Machine-learning estimates, not calculations

Calculations on tetragonal TaMoN (001) on top of cubic RhSi (100) with ML-predicted r²SCAN+rVV10 yield a work of separation per unit area of 1.82 J/m².
With ML-predicted r²SCAN+rVV10, we obtain for cubic ThTe (110) on top of rhombohedral LaCuO3 (10-14) a work of separation per unit area of 5.88 J/m².
With ML-predicted r²SCAN+rVV10, we obtain for the Pt3Sn (111)/RuO2 (100) interface (remark: this method has passed no lab check, and failed one on pairs that react) an interface separation energy of 1.46 J/m².
With ML-predicted r²SCAN+rVV10, we obtain for trigonal V6C5 (0001) on top of hexagonal Ti3SiC2 (0001) a work of separation per unit area of 5.93 J/m².
With ML-predicted r²SCAN+rVV10, we obtain for the Ni (001)/Li-ended LiAlO2 (101) interface (remark: this method failed a lab check: a work of adhesion's change between two substrates) an interface separation energy of 0.96 J/m².
Calculations on P6/mmm LaCu2(10-11) on Fd-3m YRh2(100) with ML-predicted r²SCAN+rVV10 yield a work of separation per unit area of 2.96 J/m².
Calculations on cubic SrF2 (110) on top of tetragonal InGaAs2 (100) [zincblende (110)] with ML-predicted r²SCAN+rVV10 yield a work of separation per unit area of 0.69 J/m².
Calculations on cubic Ir (110) on top of cubic Fe3Si (100) with ML-predicted r²SCAN+rVV10 yield a work of separation per unit area of 5.77 J/m².
With ML-predicted r²SCAN+rVV10, we obtain for I4/m Ti5Se4(110) on P4/n SrBr2(100) (remark: this method failed a lab check: work of separation) a work of separation per unit area of 0.54 J/m².
With ML-predicted r²SCAN+rVV10, we obtain for orthorhombic Y3Ge4 (001) on top of orthorhombic Pd2B (101) a work of separation per unit area of 2.56 J/m².
With ML-predicted r²SCAN+rVV10, we obtain for cubic ScAs (100) on top of cubic LiF (100) (remark: this method failed a lab check: work of separation) a work of separation per unit area of 0.47 J/m².
Calculations on cubic HfB12 (100) on top of cubic BaSe (100) with ML-predicted r²SCAN+rVV10 (remark: this method failed a lab check: work of separation) yield a work of separation per unit area of 0.9 J/m².
With ML-predicted r²SCAN+rVV10, we obtain for hexagonal La10Si8O3 (10-10) on top of rhombohedral La4Ti3O12 (01-12) (remark: this method failed a lab check: work of separation) a work of separation per unit area of 1.63 J/m².
With ML-predicted r²SCAN+rVV10, we obtain for hexagonal MgB2 (10-11) on top of tetragonal IrO2 (101) a work of separation per unit area of 3.71 J/m².
Calculations on orthorhombic BaPd (010) on top of rhombohedral Ba2NF (10-14) with ML-predicted r²SCAN+rVV10 (remark: this method failed a lab check: work of separation) yield a work of separation per unit area of 0.45 J/m².
With ML-predicted r²SCAN+rVV10, we obtain for monoclinic HfSe3 (001) on top of orthorhombic GdGaO3 (100) a work of separation per unit area of 0.69 J/m².
With ML-predicted r²SCAN+rVV10, we obtain for rhombohedral LaCuO2 (01-12) on top of tetragonal YPO4 (110) a work of separation per unit area of 0.76 J/m².
With ML-predicted r²SCAN+rVV10, we obtain for the Hf (0001)/LaOCl (001) interface (remark: this method failed a lab check: a work of adhesion's change between two substrates) an interface separation energy of 0.8 J/m².
With ML-predicted r²SCAN+rVV10, we obtain for orthorhombic ScGe (010) on top of tetragonal LaCuOSe (101) (remark: this method failed a lab check: work of separation) a work of separation per unit area of 1.51 J/m².
Calculations on tetragonal Mn2Au (103) on top of monoclinic CuAl (11-2) with ML-predicted r²SCAN+rVV10 yield a work of separation per unit area of 2.54 J/m².
Calculations on cubic LiI (110) on top of orthorhombic InVO4 (010) with ML-predicted r²SCAN+rVV10 yield a work of separation per unit area of 1.15 J/m².
Calculations on Y(0001) on Ga2O3(100) (β-gallia structure) with ML-predicted r²SCAN+rVV10 (remark: this method failed a lab check: a work of adhesion's change between two substrates) yield an interface separation energy of 2.12 J/m².
Calculations on cubic NiSi2 (110) on top of monoclinic TaON (100) with ML-predicted r²SCAN+rVV10 (remark: this method failed a lab check: work of separation) yield a work of separation per unit area of 0.85 J/m².
With ML-predicted r²SCAN+rVV10, we obtain for tetragonal TiAl (101) on top of cubic RbF (100) (remark: this method failed a lab check: work of separation) a work of separation per unit area of 0.61 J/m².
Calculations on orthorhombic HfSi (001) on top of orthorhombic Zr2Se (110) with ML-predicted r²SCAN+rVV10 yield a work of separation per unit area of 3.32 J/m².
Calculations on C2/m NbAs2(20-1) on Pbca ZnAs(001) with ML-predicted r²SCAN+rVV10 (remark: this method failed a lab check: work of separation) yield a work of separation per unit area of 1.2 J/m².
With ML-predicted r²SCAN+rVV10, we obtain for P63/mmc Hf2S(10-12) on Cmcm ScGe(111) a work of separation per unit area of 2.62 J/m².
Calculations on I4/mmm KAgO(110) on I4/mmm K2HgO2(110) with ML-predicted r²SCAN+rVV10 yield a work of separation per unit area of 0.69 J/m².
With ML-predicted r²SCAN+rVV10, we obtain for orthorhombic CrB4 (100) on top of cubic CdS (110) (remark: this method failed a lab check: work of separation) a work of separation per unit area of 2.1 J/m².
Calculations on orthorhombic IrSi (010) on top of cubic HfW2 (111) with ML-predicted r²SCAN+rVV10 yield a work of separation per unit area of 5.1 J/m².
Calculations on hexagonal NdGa2 (10-11) on top of monoclinic Ni3Sn4 (001) with ML-predicted r²SCAN+rVV10 yield a work of separation per unit area of 2.02 J/m².
With ML-predicted r²SCAN+rVV10, we obtain for cubic LaCd (100) on top of hexagonal Ti2AlN (0001) a work of separation per unit area of 2.77 J/m².